Rough figures, taken from calculations and perturbed at random.

Method: approximate HSE06 hybrid DFT; property: E_b (Ca(Ga)⁰ + Zn(Ga)⁰ → (Ca(Ga)-Zn(Ga))⁰, positive if bound); structure: Zn substituting for Ga adjacent to Ca substituting for Ga in beta-gallium(III) oxide; value: about 0.38 eV.
The value we adopt for the approximate HSE06 hybrid DFT metastable (1+/0) thermodynamic transition level above the valence band edge of Cl on O's site next to Y on Zr's site in monoclinic ZrO2 (P21/c) is about 0.0 eV.
With the approximate r2SCAN+rVV10 with HSE06 band edges functional, the conduction band offset of SrNiF6 with respect to LaP for R-3m SrNiF6(10-10) on Fm-3m LaP(100) works out to 0.3 eV.
Property: E_b (neutral pair from neutral constituents, positive if bound); system: an O vacancy adjacent to Al substituting for Ti in rutile titanium dioxide (remark: sensitive to the host's soft mode); approximate HSE06 hybrid DFT value: 2.93 eV.
Within approximate HSE06 hybrid DFT, the 3D migration barrier for diffusion of interstitial P in 3C-silicon carbide (F-43m, #216, 1+ charge state, unpaired electrons: 2) (remark: If the spin changes on the way, to 0 unpaired electrons, the barrier in HSE06 could be as low as 2.20 eV) comes to 2.19 eV.
This section concerns B in a void of the film (site 1, with 3 Ti and 5 Ge as neighbours) at a contact of amorphous Ti0.50Ge0.50 on Ge, sample 2, whose ΔΦ_Bn in approximate HSE06 (VASP, unrelaxed, k points: 2) is about -0.1 eV.
The table lists the approximate PBE0 E_b (Mg(Hf)²⁻ + Ti(Hf)²⁻ → (Mg(Hf)-Ti(Hf))⁴⁻, positive if bound) for Mg on Hf's site next to Ti on Hf's site in monoclinic HfO2 (P21/c) (remark: Mg_Hf–Ti_Hf(-4) may not be converged) as -0.94 eV.
With approximate r2SCAN+rVV10 with HSE06 band edges, the conduction band offset of Si with respect to La2Hf2O7 for the cubic Si(110)/cubic La2Hf2O7(110) heterojunction is about -1.5 eV.
Result for Se substituting for S adjacent to Re substituting for Mo in molybdenite (molybdenum disulphide) (P63/mmc, #194), approximate r2SCAN meta-GGA level, energy of the lowest-lying structure found with net charge +1 and pair distance 5.08 Å, referenced to the closest pair: 0.1 eV.
Approximate r2SCAN meta-GGA | a Sn-vacancy complex in diamond cubic silicon (Fd-3m, #227) | energy of the lowest-lying structure found with net charge 0 and pair distance 3.85 Å, referenced to the closest pair | about 0.9 eV
Q: What is the approximate HSE06 hybrid DFT E_b (neutral pair from neutral constituents, positive if bound) for an interstitial H atom adjacent to the vacancy in diamond-cubic germanium (Fd-3m, #227)? A: 2.55 eV.
Property: 3D migration barrier; system: vacancy-mediated La diffusion on the Al sublattice in corundum aluminum oxide (R-3c, #167, 3- charge state) (remark: The lowest form has the vacancy as far from the guest as the definition allows, so they may repel, and be kept together only by the definition); approximate HSE06 hybrid DFT value: about 2.91 eV.
Entry for Cu as an interstitial at the interface of Si0.5Ge0.5 on Ge(001) (1.55×10¹⁴ per cm²) (remark: another sort of site lies lower; the alloy is an ordered stand-in): approximate HSE06 hybrid DFT E_seg (from bulk Ge) = about -0.27 eV.
The E_b (neutral pair from neutral constituents, positive if bound) obtained with approximate HSE06 hybrid DFT for S at a substitutional site adjacent to S at a substitutional site in c-silicon is 2.42 eV.
The approximate r2SCAN with HSE06 band edges result for the p-type SBH of ScNiGa2 on c-BN(001) (remark: this method failed its lab check) is about 2.42 eV.
